Surrogate-model predictions.

When SrZr0.25Sn0.75O3/NaNbO3 on Ba0.5Ca0.5Hf0.75Ge0.25O3(001) is calculated with an ML model of a dielectric-dependent hybrid + spin-orbit coupling (remark: this method failed a lab check), the conduction-band edge of NaNbO3 above that of SrZr0.25Sn0.75O3 is -1.66 eV.